Compound	Space group	System	Theory	Remark	Result
Ta₂Ni on top of SiGe(110)	-	-	ML-r²SCAN with HSE06 band edges	this method failed a lab check	electron barrier 0.6 eV
(112̄0) rhombohedral Sr₆YGa(BO₃)₆ surface	R3̄	from the bulk band edges	ML-HSE	-	ionization energy 5.1 eV